Output of a DFT surrogate (not first-principles results):

Calculations on Lu<sub>0.78</sub>Zr<sub>0.22</sub>O<sub>1.61</sub> glass with ML-r2SCAN+rVV10 (remark: a learned potential made the glass) yield a density of 8.42 g/cm³.
With ML-r2SCAN, we obtain for non-crystalline Si<sub>16</sub>Ta<sub>84</sub> (remark: a learned potential made the glass) a density of 14.83 g/cm³.
Calculations on amorphous Ca67Zr16La9Hf8 oxide with ML-r2SCAN+rVV10 (remark: a learned potential made the glass) yield a density of 4.28 g/cm³.
Calculations on amorphous Co83Al17 oxide with ML-r2SCAN+rVV10 (remark: a learned potential made the glass) yield a density of 5.18 g/cm³.
Calculations on Si<sub>0.71</sub>Sc<sub>0.24</sub>La<sub>0.05</sub>O<sub>1.855</sub> glass with ML-r2SCAN+rVV10 (remark: a learned potential made the glass) yield a density of 2.82 g/cm³.
With ML-r2SCAN+rVV10, we obtain for La<sub>0.54</sub>Al<sub>0.24</sub>Hf<sub>0.22</sub>O<sub>1.61</sub> glass (remark: a learned potential made the glass) a density of 6.36 g/cm³.
With ML-r2SCAN, we obtain for non-crystalline Ta<sub>72</sub>Zr<sub>28</sub> (remark: a learned potential made the glass) a density of 13.11 g/cm³.
Calculations on non-crystalline Co<sub>70</sub>Hf<sub>8</sub>Ti<sub>14</sub>Zr<sub>8</sub> with ML-r2SCAN (remark: a learned potential made the glass) yield a density of 8.77 g/cm³.